- Pd(001) on Hf-ended HfB2(0001) (aluminium diboride structure): ML-r²SCAN+rVV10 (remark: this method failed a lab check) work of interfacial separation per unit area 5.77 J m-2